ML-DFT-r2SCAN predicts that cubic Cr3Sb2Te5 (I-43m, No. 217) (temperature: 300 K) has a percentage contribution of four-phonon processes to the scattering of heat-carrying phonons of 4.7.
ML-DFT-r2SCAN gives orthorhombic RhCd2Cl6 (Pnnm, No. 58) (temperature: 300 K) a percentage contribution of four-phonon processes to the scattering of heat-carrying phonons of 11.
ML-r2SCAN+U predicts that cubic GeWO4 (P213, No. 198) (temperature: 300 K) has a percentage contribution of four-phonon processes to the scattering of heat-carrying phonons of 25.
ML-DFT-r2SCAN gives MgGaGeH (P3m1) (at 300 K) a percentage contribution of four-phonon processes to the scattering of heat-carrying phonons of 15.
ML-DFT-r2SCAN gives rhombohedral GeCdS2 (R-3m, No. 166) (temperature: 300 K) a percentage contribution of four-phonon processes to the scattering of heat-carrying phonons of 19.
ML-DFT-r2SCAN gives Zr2NiRuSn2 (I-42d) (at 300 K) a percentage contribution of four-phonon processes to the scattering of heat-carrying phonons of 3.0.
ML-r2SCAN+rVV10 predicts that orthorhombic actinium iodide (AcI3) (Cmcm, No. 63) (temperature: 300 K) has a percentage contribution of four-phonon processes to the scattering of heat-carrying phonons of 8.
ML-DFT-r2SCAN predicts that orthorhombic TcCu2Li2P2O11 (Fddd, No. 70) (temperature: 300 K) has a percentage contribution of four-phonon processes to the scattering of heat-carrying phonons of 21.
ML-r2SCAN+U predicts that tetragonal Cr2Sm2BaO7 (I4/mmm, No. 139) (temperature: 300 K) has a percentage contribution of four-phonon processes to the scattering of heat-carrying phonons of 9.
ML-DFT-r2SCAN predicts that GdBi2O4F (P4/mmm) (at 300 K) has a percentage contribution of four-phonon processes to the scattering of heat-carrying phonons of 12.
ML-DFT-r2SCAN gives rhombohedral Co3MnO8 (R-3m, No. 166) (temperature: 300 K) a percentage contribution of four-phonon processes to the scattering of heat-carrying phonons of 2.7.
ML-r2SCAN+rVV10 predicts that triclinic SnIn2ZnP4 (P1, No. 1) (temperature: 300 K) has a percentage contribution of four-phonon processes to the scattering of heat-carrying phonons of 15.